Properties predicted by machine learning for materials that may not exist (not simulated directly):

Pb2CoWO6 (space group C2/m), (10-1) surface, from the bulk band edges by ML-r²SCAN+U → VBM depth below vacuum 5.90 eV
Ba4Se4S5 (space group Pm), (13-1) surface, from the bulk band edges by ML-hybrid DFT (HSE06) → VBM depth below vacuum 4.86 eV
rhombohedral ordered Mg0.5Cd0.5O (space group R-3m), (01-12) facet, from the bulk band edges by ML-hybrid DFT (HSE06) → VBM depth below vacuum 7.71 eV
triclinic BaGeO3 (space group P-1), (001) facet, from the bulk band edges by ML-DFT (r2SCAN) → VBM depth below vacuum 5.55 eV
cubic CaO (space group Fm-3m), (211) facet, from the bulk band edges by ML-hybrid DFT (HSE06) → VBM depth below vacuum 4.91 eV
CaPa2S6 (space group P-31m), (0001) surface, from the bulk band edges by ML-hybrid DFT (HSE06) → VBM depth below vacuum 7.26 eV
orthorhombic RbH2TaO2 (space group Pnma), (100) facet, from the bulk band edges by ML-DFT (r2SCAN) → VBM depth below vacuum 4.51 eV
Cs2ScCuP2 (space group P-4m2), (001) surface, from the bulk band edges by ML-r²SCAN+rVV10 → VBM depth below vacuum 1.72 eV
monoclinic Ag2MnCr2Se6 (space group C2/m), (001) facet, from the bulk band edges by ML-DFT (r2SCAN) → VBM depth below vacuum 3.82 eV
orthorhombic SrTi2O5 (space group Pbam), (100) facet, from the bulk band edges by ML-hybrid DFT (HSE06) → VBM depth below vacuum 7.34 eV
cubic Li6NI3 (space group Fm-3m), (331) facet, from the bulk band edges by ML-hybrid DFT (HSE06) → VBM depth below vacuum 5.41 eV
TlNiInI6 (space group C2/c), (001) surface, from the bulk band edges by ML-r²SCAN+U → VBM depth below vacuum 5.98 eV
monoclinic Rb2Li2PbO4 (space group C2/m), (10-1) facet, from the bulk band edges by ML-hybrid DFT (HSE06) → VBM depth below vacuum 4.78 eV
hexagonal ordered InTe0.75S0.25 (space group P6_3mc), (10-16) facet, from the bulk band edges by ML-DFT (r2SCAN) → VBM depth below vacuum 4.96 eV
piemontite (Ca2MnAl2Si3O12(OH)), (100) facet, from the bulk band edges by ML-r²SCAN+U → VBM depth below vacuum 5.98 eV
monoclinic Cs3Ni2Se4 (space group P2_1/m), (010) facet, from the bulk band edges by ML-r²SCAN+rVV10 → VBM depth below vacuum 3.31 eV
monoclinic CaMgGe2O6 (space group C2/c), (001) facet, from the bulk band edges by ML-DFT (r2SCAN) → VBM depth below vacuum 6.92 eV
monoclinic Ta2Ag6Sn3Te9Se4 (space group P2_1/c), (100) facet, from the bulk band edges by ML-hybrid DFT (HSE06) → VBM depth below vacuum 5.26 eV
rhombohedral NiCoO2 (space group R-3m), (0001) facet, from the bulk band edges by ML-hybrid DFT (HSE06) → VBM depth below vacuum 5.29 eV
Li6Ti2O7 (space group C2/c), (10-1) surface, from the bulk band edges by ML-DFT (r2SCAN) → VBM depth below vacuum 5.72 eV
monoclinic NaLaScTaO6 (space group P2_1), (100) facet, from the bulk band edges by ML-hybrid DFT (HSE06) → VBM depth below vacuum 7.25 eV
tetragonal ZnGeAs2 (space group I-42d), (110) facet, from the bulk band edges by ML-DFT (r2SCAN) → VBM depth below vacuum 5.02 eV
AgVF6 (space group R-3), (10-17) surface, from the bulk band edges by ML-hybrid DFT (HSE06) → VBM depth below vacuum 8.80 eV
K3Zn2Bi3P4S18 (space group P21), (001) surface, from the bulk band edges by ML-hybrid DFT (HSE06) → VBM depth below vacuum 5.96 eV
triclinic LaY2N9O27 (space group P-1), (001) facet, from the bulk band edges by ML-hybrid DFT (HSE06) → VBM depth below vacuum 9.57 eV
orthorhombic NaNdGe2O6 (space group Pmc2_1), (100) facet, from the bulk band edges by ML-DFT (r2SCAN) (remark: 4f levels left out) → VBM depth below vacuum 6.61 eV
orthorhombic Ca3AlSb3 (space group Cmce), (010) facet, from the bulk band edges by ML-r²SCAN+rVV10 → VBM depth below vacuum 3.67 eV
monoclinic Cs2Al(SO4)2·6H2O (space group P2_1/c), (10-2) facet, from the bulk band edges by ML-hybrid DFT (HSE06) → VBM depth below vacuum 7.25 eV
LiAl(SCa4)F·2H2O (space group P21/m), (001) surface, from the bulk band edges by ML-hybrid DFT (HSE06) → VBM depth below vacuum 3.72 eV
ZnMoO3 (space group P21/c), (001) surface, from the bulk band edges by ML-r²SCAN+U → VBM depth below vacuum 5.19 eV
orthorhombic BaAu2SnSe4 (space group Pmmn), (132) facet, from the bulk band edges by ML-hybrid DFT (HSE06) → VBM depth below vacuum 5.65 eV
monoclinic MnAlZrO5 (space group P2_1/c), (010) facet, from the bulk band edges by ML-hybrid DFT (HSE06) → VBM depth below vacuum 7.76 eV